Surrogate-model predictions

{"compound": "Hf0.5Zr0.5O2 in hafnia's polar orthorhombic form, with Hf and Zr in alternate (001) planes", "system": "Ca_Hf-N_O pair", "method": "ML-HSE06", "complex binding energy for total charge +3 [eV]": 2.44}
{"compound": "rhombohedral LaAlO3", "system": "Ga occupying one Al site with the Be_La substitutional defect as its nearest neighbour", "method": "ML-predicted HSE06", "E_B (neutral) [eV]": 0.11}
{"compound": "α-SnO", "space_group": "P4/nmm", "system": "first-neighbour pair formed by a single Mo atom replacing Sn and the Sn_O substitutional defect", "method": "ML-HSE06", "remark": "shallow levels aren't counted", "transition level for +2/+1 relative to the VBM [eV]": 0.33}
{"compound": "wurtzite BeO", "system": "Se substituting O and migrating via a O vacancy, q = +2", "method": "surrogate HSE06", "diffusion barrier [eV]": 3.42}
{"compound": "monoclinic HfO2", "system": "interstitial Pd in the 0 charge state", "method": "surrogate r2SCAN", "migration barrier [eV]": 2.34}
{"compound": "BN", "space_group": "P63/mmc", "system": "Y in interstitial configuration in charge state +1, hexagonal", "method": "surrogate r2SCAN", "rate-limiting migration barrier [eV]": 0.37}
{"compound": "ZnTe", "space_group": "F-43m", "system": "extra Co atom between lattice sites and substitutional Sr on the Zn site side by side", "method": "ML-HSE06", "binding energy when E_F lies at the valence band's top [eV]": 0.15}
{"compound": "rutile GeO2", "space_group": "P42/mnm", "system": "In on Ge's site next to Na on Ge's site", "method": "ML-predicted HSE06", "binding energy (positive if they attract) (In_Ge(0) + Na_Ge(+1) → In_Ge–Na_Ge(+1)) [eV]": 0.95}
{"compound": "B4 ZnO", "system": "Mg-on-Zn substitution adjacent to the C_Zn substitutional defect", "method": "ML-estimated HSE06", "binding energy for C_Zn(0) + Mg_Zn(0) → C_Zn–Mg_Zn(0) [eV]": 0.24}
{"compound": "monoclinic ZrO2", "system": "nearest-neighbor pair of Mo in place of one Zr atom and a Mg atom occupying a Zr site", "method": "surrogate HSE06", "complex binding energy with E_F at the conduction band's bottom [eV]": -0.28}
{"compound": "β-Si3N4", "space_group": "P63/m", "system": "P atom occupying a N site next to Zr on the Si site", "method": "ML-estimated HSE06", "binding energy (positive if they attract) (Fermi level at the conduction band's bottom) [eV]": -0.24}
{"compound": "θ-Al2O3", "system": "complex of the C_i defect and Fe on the Al sublattice at nearest-neighbour separation", "method": "ML-HSE06", "fixed-charge binding energy for Fe_Al(+1) + C_i(+2) → Fe_Al–C_i(+3) [eV]": -0.23}